formula; space group; theory; highest plasma frequency [eV]
Sc2Zr2Ge3Se; P-6c2, hexagonal; ML-r2SCAN; 2.37